Note: every value here is a machine-learned estimate of the named method's result; none was calculated or measured. Some random noise has been added.

Estimated relaxed separation energy per unit area for the Au(001)/rock salt-structured TaC(001) interface with O at a coverage of 1.11 ML (remark: not checked against measurements) (surrogate r2SCAN): 0.49 J/m².
The predicted binding energy (positive if they attract) (between neutral defects) for the Si vacancy paired with Ni on the Hf site in hafnon (HfSiO$_{4}$), using surrogate HSE06, is 0.3 eV.
The surrogate HSE06 functional places the binding energy Eb (neutral pair from neutral constituents, > 0 is attractive) for Cl on N's site next to Hf on Ga's site in wurtzite GaN (P63mc) at 0.7 eV.
Using surrogate HSE06, we find that the binding energy (positive if they attract) (between neutral defects) for the complex formed by a substitutional Re impurity and a Mo interstitial in α-Ge is about 2.1 eV.
At the surrogate r2SCAN level, the segregation energy (energy change on moving the dopant from inside the semiconductor to its most stable interface site) for one Li atom in an interstitial position at the boundary between Si(001) and a film of La₂O₃ (remark: an idealized interface; a learned potential made the glass) is -1.79 eV.
Using surrogate r2SCAN, we find that the relaxed film-substrate work of separation for a film of Ir(111) on wurtzite-structured ZnO(101̄0) with N at 1/2 monolayer coverage at the interface (remark: not checked against measurements) is about 0.3 J/m².
Entry for the complex formed by a substitutional Ti dopant and Na at an interstitial site in Si-I: surrogate HSE06 binding energy (positive if they attract) (between neutral defects) = 0.9 eV.
System: the (Ta_Ga + Hf_i) complex in zincblende GaSb; functional: surrogate HSE06; binding energy (positive if they attract) (between neutral defects): about 1.6 eV.
At the surrogate HSE06 level, the total vacancy-dopant binding energy for the vacancy-dopant cluster Ga3BV in α-germanium (remark: all defects neutral) is 1.7 eV.
For reference, the surrogate HSE06 binding energy Eb for neutral defects (positive = bound) for the complex formed by Ge-site La and Ge-site Ru in zinc blende SiGe (atomically ordered alloy) is 1.17 eV.
If surrogate HSE06 is used for Hf at an interstitial site attached to the Zn4V cluster in germanium, the resulting interstitial binding energy (relative to the existing neutral cluster and a distant neutral interstitial, positive if bound) is about 2.05 eV.
For the In(101)/caesium chloride-structured RuSi(110) interface with 0.36 ML of C (remark: this method has passed no lab check, and failed one on pairs that react), the surrogate r2SCAN+rVV10 interfacial work of separation is about 1.7 J/m².
With surrogate r2SCAN, the dopant segregation energy (positive if the dopant prefers the semiconductor interior to every interface site) for Si at a site normally held by Ge sitting between the AlLaO₃ film and the Ge(001) surface (remark: an idealized interface; a learned potential made the glass) is -1.7 eV.
The surrogate HSE06 prediction for the complex binding energy for neutral defects (positive means attraction) of Li<sub>Ge</sub>–Ba<sub>Ge</sub> in α-Ge is about 2.7 eV.
Surrogate HSE06 predicts the complex binding energy (energy released on pairing) for neutral defects for the (Ti<sub>Si</sub> + F<sub>i</sub>) complex in elemental silicon (Si) to be 1.6 eV.
